- Pt7ScSi2(116) (space group I4/mmm): ML-RPBE adsorption energy of O by RPBE 0.23 eV
- Pa2Ni2In(101) (space group P4/mbm): ML-RPBE adsorption energy of NH2 by RPBE -0.91 eV
- ErGa3Ge3 (space group R-3), (11-20) surface: ML-RPBE adsorption energy of H by RPBE 0.01 eV
- ordered InAs0.5P0.5(0001) (space group R3m): ML-DFT-r2SCAN adsorption energy of CO by r2SCAN -0.32 eV
- Nb6SiNi4Sn2(130) (space group P4/m): ML-RPBE adsorption energy of H by RPBE -0.89 eV
- manganese metastannate (MnSnO3) (space group R-3), (0001) face: an ML model of the study of adsorption in HSE06 (starting from r²SCAN's structures) adsorption energy of OH by HSE06 0.80 eV
- Zn2B2O5 (space group P-1), (100) surface: an ML model of the study of adsorption in HSE06+D4 (starting from r²SCAN's structures) adsorption energy of H by HSE06+D4 1.32 eV
- La6Ag5 (space group Immm), (011) surface: ML-RPBE adsorption energy of O by RPBE -2.94 eV
- Y3S4(20-1) (space group C2/m): an ML model of the study of adsorption in HSE06+D4 (starting from r²SCAN's structures) adsorption energy of H by HSE06+D4 0.33 eV
- V3W3Ge2(0001) (space group R32): an ML model of the study of adsorption in HSE06+D4 (starting from r²SCAN's structures) adsorption energy of H by HSE06+D4 -1.18 eV
- Sc3Hf2Pb3(10-10) (space group P6_3/mcm): an ML model of the study of adsorption in HSE06+D4 (starting from r²SCAN's structures) adsorption energy of H by HSE06+D4 -1.38 eV
- Ba4SrGe3 (space group I4/mcm), (211) surface: an ML model of the study of adsorption in HSE06+D4 (starting from r²SCAN's structures) adsorption energy of H by HSE06+D4 -0.74 eV
- Bi2O2(SO3) (space group Pnma), (010) surface: an ML model of the study of adsorption in HSE06 (starting from r²SCAN's structures) adsorption energy of F by HSE06 1.19 eV
- Ta2PdH2(001) (space group I4/mmm): ML-RPBE adsorption energy of N by RPBE -0.76 eV
- K6Fe2O5(111) (space group Cm): ML-RPBE adsorption energy of C by RPBE 3.78 eV
- Pd7Cu5 (space group C2/m), (001) surface: ML-RPBE adsorption energy of H by RPBE -0.40 eV
- TaV2C2(01-15) (space group R-3m): ML-DFT-r2SCAN adsorption energy of H2O by r2SCAN -1.04 eV
- La2Te2O9(100) (space group P-1): ML-RPBE adsorption energy of CO by RPBE -0.27 eV
- Cu7Mo7Ir (space group P3m1), (10-12) surface: ML-RPBE adsorption energy of C by RPBE 1.71 eV
- Rh4GeSi3 (space group P21/m), (012) surface: ML-RPBE adsorption energy of H by RPBE -0.36 eV
- dicobalt carbide (Co2C) (space group Pnnm), (101) face: an ML model of the study of adsorption in HSE06 (starting from r²SCAN+rVV10's structures) adsorption energy of S by HSE06 -1.51 eV
- CuIn4Te3(10-1) (space group P2/c): an ML model of the study of adsorption in HSE06 (starting from r²SCAN+rVV10's structures) adsorption energy of CO by HSE06 -0.19 eV
- Al3Cr12Co13Ag3Pt3(112) (space group P4/mmm): ML-DFT-r2SCAN adsorption energy of H by r2SCAN -0.81 eV
- nickel germanate (Ni2GeO4) (space group Pnma), (201) face: ML-RPBE adsorption energy of N by RPBE 2.26 eV
- O3SbSnS2(0001) (space group R-3m): an ML model of the study of adsorption in HSE06+D4 (starting from r²SCAN+rVV10's structures) adsorption energy of CO by HSE06+D4 -0.18 eV
- BaAu2SnS4(211) (space group I222): an ML model of the study of adsorption in HSE06 (starting from r²SCAN+rVV10's structures) adsorption energy of S by HSE06 0.45 eV
- Cu2CN2 (space group I4/mmm), (001) surface: an ML model of the study of adsorption in HSE06 (starting from r²SCAN's structures) adsorption energy of NH3 by HSE06 -0.64 eV
- NaIn6Sb6(0001) (space group R-3m): ML-DFT-r2SCAN adsorption energy of C by r2SCAN 4.43 eV
- CdMn4Se4S(100) (space group Imm2): an ML model of the study of adsorption in HSE06+D4 (starting from r²SCAN's structures) adsorption energy of CO by HSE06+D4 -0.49 eV
- NiInS2(111) (space group Pmma): ML-RPBE adsorption energy of CH3 by RPBE 0.72 eV
- RhCu(001) (space group C2/m): an ML model of the study of adsorption in HSE06 (starting from r²SCAN's structures) adsorption energy of H by HSE06 -0.38 eV
- GdPd2Ge2(201) (space group C2/m): ML-DFT-r2SCAN adsorption energy of NH3 by r2SCAN -0.92 eV